ML-HSE06 gives C13H10N2O8 (P-1) a predicted band gap of 3.51 eV.

ML-HSE06 gives Ca1 Co1 O6 Os1 (P312, #149) a predicted band gap of 1.42 eV.

ML-HSE06 gives C13H12MnN8 (P-1) a predicted band gap of 3.15 eV.

ML-HSE06 gives Ag1 Ga1 Li2 Rb2 S4 (Ibam, #72) a predicted band gap of 3.57 eV.

ML-HSE06 predicts that Cd4 I1 P1 Te2 (Pmn21, #31) has a predicted band gap of 1.70 eV.

ML-DD-RSH-CAM with spin-orbit coupling predicts that Be1 Mg1 Te2 (Pna21, #33) has a predicted band gap of 3.43 eV.

ML-HSE06 predicts that CrV6Sb3O24 (R3) has a predicted band gap of 3.45 eV.

ML-HSE06 gives Na2Zn6(CO3)7 (P-62c) a predicted band gap of 5.46 eV.

ML-HSE06 gives Br7 Cs4 I4 Mn3 Rb1 (P21/m, #11) a predicted band gap of 4.49 eV.

ML-evGW0 gives Ca2BeN2 (I4/mmm) a predicted band gap of 2.77 eV.

ML-HSE06 gives F5 K1 Rb1 Sb1 (Cmcm, #63) a predicted band gap of 6.11 eV.

ML-DD-r2SCANH with spin-orbit coupling gives Ac1 Ca3 H9 (P3m1, #156) a predicted band gap of 2.91 eV.

ML-G0W0 from HSE06 with spin-orbit coupling gives CaFe2O4-type SrY2O4 a predicted band gap of 6.38 eV.

ML-HSE06 gives Bi1 O2 S1 Sb1 (Cmc21, #36) a predicted band gap of 2.11 eV.

ML-HSE06 predicts that As1 Gd6 P2 Sb3 (C2/m, #12) has a predicted band gap of 0.00 eV.

ML-HSE06 gives MgInGaO4 (Imma) a predicted band gap of 3.85 eV.